Formula	Space group	System	Theory	Remark	Result
Hf3Si2 on Ge(001)	-	-	ML-r2SCAN	-	specific interface energy γ$_i$ 0.77 J/m²
Ag$_2$SiTe$_3$	#36	Sb on the Si site	ML-DD-RSH-CAM	further charges may be stable	charge-state transition level (0/−) referenced to the VBM 0.62 eV
amorphous Zr65Y35 oxynitride with 13% N	-	-	ML-r2SCAN	a learned potential made the glass	zero-frequency dielectric constant 23.2
H-terminated diamond(111) contacted by CaMg$_2$	-	-	ML-r²SCAN with HSE06 band edges	this method failed a lab check	n-type Schottky barrier height 3.99 eV
indium phosphide	#198	(100) face	ML-r2SCAN	-	DFT-r2SCAN CO adsorption energy -0.29 eV
AlCa$_2$Ge$_2$	#127	-	ML-r2SCAN	-	bulk modulus 56 GPa
CuAcSSe	#14	-	ML-r²SCAN and r²SCAN+rVV10	-	high-frequency dielectric constant 8.2
Pd$_6$WNb	#123	-	ML-r2SCAN	-	bulk modulus 223 GPa
PtSr$_2$SbO$_6$	#12	(10$\bar{1}$) face, from the bulk band edges	ML-HSE06	-	VBM depth below vacuum 5.67 eV
VGe2Al6	P-62m	-	ML-r2SCAN	-	bulk resistivity at room temperature 34.7 μΩ cm
WB on AlGaSb2(110)	-	-	ML-r²SCAN with HSE06 band edges	this method failed a lab check	n-type Schottky barrier height 0.24 eV
amorphous Hf46Nb38V16 oxide	-	-	ML-r²SCAN+rVV10	a learned potential made the glass	E$_{form}$ -3.23 eV per atom
LiBiPd2O4	P4/nmm	-	ML-HSE06	-	estimated band gap E$_g$ 1.60 eV
TiTaNiN	P63mc	(10-10) surface	ML-r2SCAN	-	work function Φ 3.99 eV
ThAsO$_4$F	#12	-	ML-r2SCAN	-	modulus of elasticity in shear 34.4 GPa
CuAu(101) deposited on spinel-structured MgGa$_2$O$_4$(001)	-	-	ML-r²SCAN+rVV10	this method failed a lab check	work of separation (WoS) 0.81 J/m²
potassium metatitanate	#63	Mg on the Ti site	ML-HSE06	further charges may be stable	charge-state transition level (+/0) referenced to the VBM 1.09 eV
Ir$_5$Ca$_{20}$Sr$_3$Ba$_2$	#123	(103) face	ML-r2SCAN	-	surface energy 0.50 J/m²
Tc in Ta at 800 K	-	-	ML-r2SCAN	-	grain boundary segregation free energy -0.18 eV
UTl$_2$Br$_8$	#139	-	ML-r2SCAN	-	m$_e$* 13.0 m₀
TlErS$_2$(0001) on ScNiSb(100)	-	-	ML-r²SCAN+rVV10	this method failed a lab check	work of interfacial separation 0.79 J/m²
MnCaAl$_2$O$_6$	#14	-	ML-HSE06	-	high-frequency dielectric constant 4.07
SiO$_2$/HfO$_2$ (amorphous, oxide dipole layer with Li/Yb = 50/50)	-	-	ML-r2SCAN	a learned potential made the glass; this method failed a lab check; the HfO2 is largely crystalline	ΔV$_T$ -0.653 V
monolayer Sb$_2$Te$_3$/WSi$_2$(110) interface	-	-	ML-r²SCAN+rVV10 with HSE06 band edges	this method failed a lab check	n-type Schottky barrier height -0.22 eV